Machine-learning estimates, not calculations

Calculations on orthorhombic lanthanum yttrium oxide (100) with a cubic cadmium selenide (110) overlayer with ML-predicted r2SCAN+rVV10 yield an interface separation energy of 1.1 J m-2.
Calculations on monoclinic arsenic telluride (001) with a tetragonal PdHg(101) overlayer with ML-predicted r2SCAN+rVV10 (remark: this method failed a lab check: work of separation) yield an interface separation energy of 0.87 J m-2.
With ML-predicted r2SCAN+rVV10, we obtain for tetragonal SrGa<sub>4</sub>(112) with a C15 YPt<sub>2</sub>(100) overlayer an interface separation energy of 2.33 J m-2.
With ML-predicted r2SCAN+rVV10, we obtain for P63/mmc LiO(0001) on P2/c InTaO4(010) an interface separation energy of 1.03 J m-2.
Calculations on monoclinic zinc metavanadate (001) with an α-V<sub>3</sub>S(101) overlayer with ML-predicted r2SCAN+rVV10 (remark: this method failed a lab check: work of separation) yield an interface separation energy of 2.4 J m-2.
With ML-predicted r2SCAN+rVV10, we obtain for Im-3m Na(110) on P63/mmc Cr2AlC(0001) an interface separation energy of 1.3 J m-2.
Calculations on titanium nitride (110) covered by lead(111) with ML-predicted r2SCAN+rVV10 (remark: this method has passed no lab check, and failed one on pairs that react) yield a work of interfacial separation per unit area of 1.58 J m-2.
With ML-predicted r2SCAN+rVV10, we obtain for Fd-3m TiW(111) [bcc (111)] on P63/mmc Al5C3N(0001) (remark: this method failed a lab check: work of separation) an interface separation energy of 2.26 J m-2.